Estimates for ideal, clean interfaces

YPt$_{3}$ (100) [Pm$\bar{3}$m]/CaSnO$_{3}$ (010) [Pnma] was studied in ML-predicted r²SCAN+rVV10 (remark: this method failed a lab check: work of separation), where its W$_{sep}$ equals 3.6 J/m².

CuInSe$_{2}$ (110) [I$\bar{4}$2d]/AgCl (100) [Fm$\bar{3}$m] was studied in ML-predicted r²SCAN+rVV10, where its W$_{sep}$ equals 0.6 J/m².

Pd (111) [Fm$\bar{3}$m]/BaPd (010) [Cmcm] was studied in ML-predicted r²SCAN+rVV10, where its W$_{sep}$ equals 2.2 J/m².

NbP (101) [I4$_{1}$md]/Zr$_{3}$Al$_{3}$C$_{5}$ (0001) [P6$_{3}$/mmc] was studied in ML-predicted r²SCAN+rVV10, where its W$_{sep}$ equals 2.7 J/m².